All results below come from a machine-learned surrogate that estimates what the named method would give; none is a calculation or measurement. Some random noise has been added.

We report the ML-HSE06 defect-defect binding energy for the Cr-on-Si substitution directly beside an interstitial O atom in Si (remark: all defects neutral) as 0.91 eV.
The ML-HSE06 functional places the pair dissociation energy (energy needed to split the neutral pair into isolated neutral defects) for a pair of adjacent defects in germanium comprising Cd occupying one Ge site and the P-on-Ge substitution at about 2.07 eV.
Based on ML-HSE06, the defect-defect binding energy for one B atom in place of a host Ge atom and interstitial Ru side by side in Ge (Fd-3m) (remark: all defects neutral) is estimated at 1.1 eV.
For the stepwise interstitial binding energy of the dopant-decorated vacancy Ge3V in Si (Fd-3m) with one Cr atom in an interstitial position attached (remark: all defects neutral), ML-HSE06 yields 2.5 eV.
ML-HSE06 puts the pair binding energy (energy of the isolated neutral defects minus that of the neutral pair) for the nearest-neighbour configuration of a single Cr atom replacing Ge and an extra Mn atom between lattice sites in SiGe, ordered as zinc blende (the real alloy is random) at 2.35 eV.
According to ML-HSE06, the total vacancy-dopant binding energy for a single Sn3V defect in Si (Fd-3m) (remark: all defects neutral) equals 2.35 eV.
For reference, the ML-HSE06 sequential binding energy (energy with which the preformed neutral cluster holds one further neutral interstitial) for an extra Al atom between lattice sites added to the vacancy-dopant cluster GeV in silicon is 6.0 eV.
The predicted attachment energy (one extra neutral interstitial joining a neutral cluster, positive if bound) for a complex of one vacancy and four Ga on adjoining lattice sites in Si (Fd-3m) after capturing a single Zn interstitial, using ML-HSE06, is 2.67 eV.
Result for substitutional Bi on the Si site directly beside the Cu interstitial in Si (Fd-3m), ML-HSE06 level, association energy (energy released on pairing, with all species neutral): -0.1 eV.
Next is the vacancy-centred As4V cluster in Si with the N interstitial attached (remark: all defects neutral), where ML-HSE06 puts the incremental interstitial binding energy at -0.1 eV.
Within ML-HSE06, the binding energy for the nearest-neighbour pair of the S-on-Si substitution and substitutional Cd on the Ge site in SiGe, ordered as zinc blende (the real alloy is random) (remark: all defects neutral) comes to 2.0 eV.
According to ML-HSE06, the pair binding energy (neutral charge states, negative if unbound) for Ba at a site normally held by Ge in the first coordination shell of the Ag_Ge substitutional defect in SiGe, ordered as zinc blende (the real alloy is random) equals about 1.1 eV.
For Fe substituting for Si next to C at an interstitial site in Si (Fd-3m), the pair binding energy (energy of the isolated neutral defects minus that of the neutral pair) expected from ML-HSE06 is about 2.0 eV.
The short answer is that the ML-HSE06 binding energy (drop in energy from two distant neutral defects to one neutral pair) for Zr on the Ge sublattice next to a single Cd atom replacing Ge in SiGe, ordered as zinc blende (the real alloy is random) is about 0.7 eV.
For the Ta_i defect attached to a vacancy with three Ge on neighbouring lattice sites in silicon, we find the ML-HSE06 interstitial binding energy (relative to the existing neutral cluster and a distant neutral interstitial, positive if bound) to be 3.21 eV.
